Estimates for ideal, clean interfaces

{"compound": "YB2 (11-20) grown on Ni3S2 (01-12)", "method": "surrogate r2SCAN+rVV10", "ideal work of separation [J/m^2]": 4.04}
{"compound": "Mg (0001) grown on Nb (111)", "method": "surrogate r2SCAN+rVV10", "ideal work of separation [J/m^2]": 2.38}
{"compound": "Pd3Sn (100) grown on Ni3Se2 (11-20)", "method": "surrogate r2SCAN+rVV10", "ideal work of separation [J/m^2]": 3.17}
{"compound": "Cr3Si (110) grown on VB (010)", "method": "surrogate r2SCAN+rVV10", "ideal work of separation [J/m^2]": 5.63}
{"compound": "P4132 Nb3Al2C(100) on R-3m GeSb2Te4(0001)", "method": "surrogate r2SCAN+rVV10", "remark": "this method failed a lab check: work of separation", "ideal work of separation [J/m^2]": 1.82}
{"compound": "ZnCr2O4 (110) grown on ZnSe (110)", "method": "surrogate r2SCAN+rVV10", "ideal work of separation [J/m^2]": 1.11}
{"compound": "Bi2Te2Se (0001) grown on hexagonal MoS2 (0001)", "method": "surrogate r2SCAN+rVV10", "ideal work of separation [J/m^2]": 0.26}
{"compound": "Ac (110) grown on AlInAs2 (112) [zincblende (110)]", "method": "surrogate r2SCAN+rVV10", "remark": "this method failed a lab check: work of separation", "ideal work of separation [J/m^2]": 1.94}
{"compound": "TaAs2 (10-1) grown on HfTe2 (0001)", "method": "surrogate r2SCAN+rVV10", "ideal work of separation [J/m^2]": 0.31}
{"compound": "RuB2 (110) grown on ErMg (100)", "method": "surrogate r2SCAN+rVV10", "ideal work of separation [J/m^2]": 3.6}
{"compound": "VIr3 (111) grown on ZrRu (100)", "method": "surrogate r2SCAN+rVV10", "ideal work of separation [J/m^2]": 4.86}
{"compound": "Si (110) grown on ScVO4 (101)", "method": "surrogate r2SCAN+rVV10", "ideal work of separation [J/m^2]": 0.97}
{"compound": "V (110) grown on Ir (111)", "method": "surrogate r2SCAN+rVV10", "ideal work of separation [J/m^2]": 6.65}
{"compound": "NbIr (110) grown on La3TaO7 (100)", "method": "surrogate r2SCAN+rVV10", "remark": "this method failed a lab check: work of separation", "ideal work of separation [J/m^2]": 1.74}
{"compound": "ScAlN2 (010) [wurtzite (10-10)] grown on AlInP2 (100) [zincblende (110)]", "method": "surrogate r2SCAN+rVV10", "ideal work of separation [J/m^2]": 1.51}
{"compound": "I-42d CuInSe2(110) on F-43m YPtSb(110)", "method": "surrogate r2SCAN+rVV10", "ideal work of separation [J/m^2]": 1.24}
{"compound": "WC (11-20) grown on Ta3B2 (110)", "method": "surrogate r2SCAN+rVV10", "ideal work of separation [J/m^2]": 5.17}
{"compound": "SmRh (111) grown on Mo2N (001)", "method": "surrogate r2SCAN+rVV10", "ideal work of separation [J/m^2]": 3.23}
{"compound": "Cu (100) grown on IrO2 (100)", "method": "surrogate r2SCAN+rVV10", "ideal work of separation [J/m^2]": 2.57}
{"compound": "P63/mcm Ti5Si3(10-10) on Fm-3m CaO(100)", "method": "surrogate r2SCAN+rVV10", "remark": "this method failed a lab check: work of separation", "ideal work of separation [J/m^2]": 1.31}
{"compound": "TbMg (110) grown on Fe3Al2Si4 (021)", "method": "surrogate r2SCAN+rVV10", "ideal work of separation [J/m^2]": 2.7}
{"compound": "tetragonal YSi2 (101) grown on PtS (110)", "method": "surrogate r2SCAN+rVV10", "remark": "this method failed a lab check: work of separation", "ideal work of separation [J/m^2]": 2.57}
{"compound": "Pt (001)/CuAl2-structured Ta2Si (112)", "method": "surrogate r2SCAN+rVV10", "remark": "this method has passed no lab check, and failed one on pairs that react", "ideal work of separation [J/m^2]": 5.11}
{"compound": "P63/mmc Mo2GaC(0001) on P21/c Sr2B2O5(001)", "method": "surrogate r2SCAN+rVV10", "remark": "this method failed a lab check: work of separation", "ideal work of separation [J/m^2]": 1.35}